# A fitted model's guesses for real and hypothetical materials (not first-principles results)

crystal, space group, system, method, result
Sr2Ni3RhSb4, P-4m2, -, ML-r²SCAN, Poisson's ratio 0.338
MgMnHfSe4, Imma, at 300 K, ML-r²SCAN, mode-heat-capacity-weighted average anharmonic linewidth as a percentage of frequency 3.71
Y2CaGa, Fm-3m, -, ML-r²SCAN, product of electrical resistivity ρ and carrier mean free path λ 26.7 ×10⁻¹⁶ Ω m²
tetragonal Pt₃ZnAl₂, #123, -, ML-r²SCAN, g(EF) 0.269 per eV per atom